These calculated values have been blurred a little, so none is exact

formula	symmetry	system	theory	remark	result
w-AlN	-	Ti occupying one Al site next to a single Ge atom replacing Al	approximate HSE06	-	association energy for Ge_Al(-1) + Ti_Al(-1) → Ge_Al–Ti_Al(-2) 0.28 eV
zircon (ZrSiO4)	-	substitutional lanthanum on the zirconium sublattice paired with an oxygen vacancy	approximate HSE06	-	association energy for La_Zr(-1) + v_O(0) → La_Zr–v_O(-1) 0.43 eV
Ge-I	-	B occupying one Ge site as a nearest neighbour of interstitial Li	approximate HSE06	-	binding energy at E_F = mid-gap 0.29 eV
wurtzite GaN	-	one Al atom in place of a host Ga atom directly beside a vacancy left by a missing Ga atom	approximate HSE06	-	transition level below conduction band (0/-1) 2.22 eV
monoclinic HfO2	P21/c	V_Hf vacancy next to an O vacancy	approximate HSE06	v_Hf(-4) may not be converged	binding energy (attraction positive) for v_Hf(-4) + v_O(+2) → v_Hf–v_O(-2) 3.46 eV
BeO	-	N_int in the -3 charge state, wurtzite	approximate r2SCAN	-	migration barrier (in all three dimensions) 3.05 eV
HfSiO4	I41/amd	P on Si's site next to P on Si's site	approximate HSE06	-	energy released by the reaction P_Si(+1) + P_Si(+1) → P_Si–P_Si(+2) -0.11 eV
TiO2	I41/amd	Ni migration by the interstitial mechanism, anatase, charge +2, unpaired electrons: 2	approximate HSE06	-	migration barrier (in all three dimensions) 0.56 eV
α-quartz SiO2	P3221	Ge_Si substitutional defect and Cu at an interstitial site on neighbouring sites	approximate HSE06	-	binding energy for all-neutral constituents 0.84 eV
α-Al2O3	R-3c	substitutional magnesium on the aluminum sublattice beside fluorine substituting for oxygen	approximate HSE06	-	binding energy (positive if they attract) (Fermi level at mid-gap) 0.78 eV
4H-SiC	-	B on the Si site paired with a Si vacancy [0], unpaired electrons: 1	approximate r2SCAN	-	kinetic barrier to long-range diffusion (within the (0 0 1) plane) 6.28 eV
bulk hexagonal BN	-	N_B-O_N complex	approximate HSE06	-	E_B (neutral) 3.87 eV